Estimated by a model fitted to DFT

surrogate r2SCAN+rVV10 gives the Zr (0001) (P63/mmc)/Sb2Te (0001) (P-3m1) interface a work of separation of 1.95 J m-2.
surrogate r2SCAN+rVV10 gives the MoN (10-10) (P63mc)/YGe3 (010) (Cmcm) interface a work of separation of 2.74 J m-2.